# Surrogate-model predictions for possibly hypothetical materials (not calculations)

When non-crystalline Ge–Sb–Se (37 at.% Ge, 25 at.% Sb and 38 at.% Se) is calculated with ML-r²SCAN+rVV10 (remark: a learned potential made the glass), the modulus of elasticity is 32.0 GPa.

We ran ML-r2SCAN on Ca<sub>3</sub>USc<sub>2</sub>N<sub>6</sub> in C2/m and found that its hole effective mass is 1.44 m₀.

When a neutral N vacancy in Y3MoN5 in Pnma (N-rich) is calculated with ML-r2SCAN, the defect formation energy is 2.34 eV.

When Al<sub>2</sub>S in P6<sub>3</sub>/mmc is calculated with ML-r²SCAN+rVV10, the shear modulus G is 40.0 GPa.

We ran ML-r²SCAN+rVV10 on the GaTe monolayer/Ag(111) interface and found that its unrelaxed work of separation W<sub>sep</sub> is 0.62 J/m2.

We ran ML-r²SCAN+rVV10 on non-crystalline LaZrSiO<sub>x</sub> (La:Zr:Si = 61:32:7) (remark: a learned potential made the glass) and found that its modulus of elasticity is 93 GPa.

We ran ML-r²SCAN+U on Ba<sub>5</sub>Pu<sub>2</sub>O<sub>12</sub> in P-1 and found that its enthalpy of formation is -2.91 eV atom⁻¹.

We ran ML-r²SCAN+rVV10 on amorphous C17Si31B52 at 2.408 g/cm³ (remark: a learned potential made the glass) and found that its formation energy per atom is 0.31 eV atom⁻¹.

When a phosphorus atom occupying a germanium lattice site (PGe) in Ru<sub>2</sub>Ge<sub>3</sub> in P-4c2 is calculated with ML-DD-RSH-CAM (remark: further charges may be stable), the (+1/0) thermodynamic transition level above the valence band edge is 0.71 eV.

When a Cu(111) coating on Sr-terminated SrHfO<sub>3</sub>(101) is calculated with ML-r²SCAN+rVV10 with HSE06 band edges, the n-type Schottky barrier height is 2.64 eV.

We ran ML-r²SCAN+U on KW<sub>2</sub>O<sub>6</sub> in I4<sub>1</sub>/amd and found that its enthalpy of formation is -2.27 eV atom⁻¹.

When CdSb2Se2S2 in Pnma is calculated with ML-r2SCAN (remark: without LO-TO splitting), the maximum zone-center phonon frequency (no LO-TO splitting) is 310 cm-1.

We ran ML-r2SCAN on As and Sn on each other's sites in SnAs in Fm-3m (charge: 0) and found that its E<sub>f</sub> (close antisite pair) is 1.07 eV.

When the (100) surface of ScIr in Pm-3m is calculated with ML-r2SCAN, the electron work function is 3.68 eV.

When a (001)-oriented surface of Na<sub>7</sub>Hf<sub>16</sub>N<sub>24</sub> in Pmmm is calculated with an ML model of the study of adsorption in HSE06+D4 (starting from r²SCAN's structures), the energy change on chlorine adsorption using the HSE06 hybrid functional with Grimme's D4 dispersion is -1.28 eV.

When ZrAgAuZn in F-43m is calculated with ML-r2SCAN, the bulk modulus K is 134 GPa.

When P6/mmm VB2(10-12) on Pm-3m K3OI(100) is calculated with ML-r²SCAN+rVV10 with HSE06 band edges (remark: this method failed a lab check), the n-type Schottky barrier height is -0.13 eV.

When LaNb<sub>3</sub>Si<sub>6</sub>N<sub>2</sub> in Pm is calculated with ML-r2SCAN, the unscreened plasma frequency is 2.48 eV.

When a (11-20)-oriented surface of V<sub>2</sub>Re in P-3m1 is calculated with ML-r2SCAN, the electron work function is 4.81 eV.

We ran ML-r2SCAN on non-crystalline Ge-Al-Y-O-N (cation ratio Ge:Al:Y = 48:47:5, N/(N+O) = 0.4) (remark: a learned potential made the glass) and found that its formation energy per atom is -1.95 eV atom⁻¹.

We ran ML-HSE06 on a learned potential's paths on sulfur interstitial migration in Ga<sub>4</sub>S<sub>3</sub> in Pnnm (path: the easiest) and found that its E<sub>mig</sub> is 0.93 eV.

When a (30-31)-oriented surface of CaLa<sub>3</sub>In<sub>2</sub>Bi<sub>12</sub> in P6/mmm is calculated with ML-PBEsol, the electron work function is 3.90 eV.

When O migration by the vacancy mechanism in Hf3SnO8 in P-1 (charge: -2, path: the easiest) is calculated with ML-HSE06 on a learned potential's paths, the E<sub>mig</sub> is 0.87 eV.

We ran ML-r2SCAN on amorphous Ni57Hf35La8 oxide (remark: a learned potential made the glass) and found that its DC dielectric constant is 17.1.